Estimates for ideal, clean interfaces

formula, theory, remark, work of separation (WoS) [J m⁻²]
Cmcm ScGe(001) on Pm-3m ScAl3(100), ML-r2SCAN+rVV10, -, 1.94
HfRu (110) on top of TiAlN2 (001) [rock salt (100)], ML-r2SCAN+rVV10, -, 2.62
NaHF2 (01-12) on top of RbLuO2 (10-14), ML-r2SCAN+rVV10, -, 0.58
Sn (101) on top of TbPO4 (100), ML-r2SCAN+rVV10, this method failed a lab check: work of separation, 0.46
Pm-3n V3Sb(100) on Cmmm CdUO4(010), ML-r2SCAN+rVV10, this method failed a lab check: work of separation, 2.4
Pt5Se4 (001) on top of NbPd3 (001), ML-r2SCAN+rVV10, -, 2.7
Ti5Se4 (110) on top of YGe (111), ML-r2SCAN+rVV10, -, 1.08
AlB2 (0001) on top of Ni3N (0001), ML-r2SCAN+rVV10, -, 4.69
NiSi (001) on top of Sr3As4 (010), ML-r2SCAN+rVV10, this method failed a lab check: work of separation, 1.28
Ir3Si4 (100) on top of TiO2 (112) [I41/amd], ML-r2SCAN+rVV10, this method failed a lab check: work of separation, 1.37
Cmcm ZrSi2(001) on R-3c LaAlO3(11-20), ML-r2SCAN+rVV10, this method failed a lab check: work of separation, 1.21
Fd-3m YPt2(100) on Fd-3m LiGa(111), ML-r2SCAN+rVV10, -, 2.16
Ti5Si3 (10-10) on top of Cu2SnTe3 (010), ML-r2SCAN+rVV10, -, 2.12
I-42d MgSiAs2(110) on C2/m PaOBr3(10-1), ML-r2SCAN+rVV10, -, 0.4
NiSi (011) on top of Cr3C (001), ML-r2SCAN+rVV10, -, 4.93
Cmcm VB(010) on Amm2 La4O4Se3(100), ML-r2SCAN+rVV10, this method failed a lab check: work of separation, 1.74
SrTiN2 (001) on top of ZnAs2 (100), ML-r2SCAN+rVV10, -, 0.63
Ti3AlC2 (0001) on top of Pd3B (001), ML-r2SCAN+rVV10, -, 4.32
Pmna PdP2O6(010) on I4/mmm Ca4P2O(001), ML-r2SCAN+rVV10, -, 0.88
P63/mmc Ti(0001) on R-3m Sb2Te3(0001), ML-r2SCAN+rVV10, this method failed a lab check: work of separation, 2.21
CdAs2 (100) on top of trigonal SiO2 (10-10), ML-r2SCAN+rVV10, -, 1.3
Fm-3m Cu(110) on Pbcn FeAl3Si2(001), ML-r2SCAN+rVV10, -, 3.46
PaIr3 (100) on top of WB (001), ML-r2SCAN+rVV10, -, 4.94
P63/mmc La(0001) on Imm2 Cu2GeTe3(101), ML-r2SCAN+rVV10, -, 2.13